# Machine-learning estimates for materials that may not exist

BiLaO4Zn (P-1, triclinic), oxygen vacancy diffusion, ion charge: -2, path: the easiest by ML-HSE06 on a learned potential's paths → migration energy ΔEm 0.6 eV